Machine-learning estimates, not calculations

1. SiC [P63mc], N migration by the interstitial mechanism, 4H, charge +3: ML-estimated DFT-r2SCAN migration barrier 1.64 eV
2. TiSi2 [Fddd], Mg migration by the vacancy mechanism, C54, on Si's site, paired with a vacancy of Si: ML-predicted DFT-r2SCAN migration barrier 1.19 eV
3. ZrO₂ [No. 137], Si diffusing interstitially, tetragonal, q = 0: ML-DFT-r2SCAN migration barrier 1.32 eV
4. WSe₂ [No. 194], Ru diffusing interstitially, bulk 2H, q = +2: surrogate DFT-r2SCAN migration barrier 1.47 eV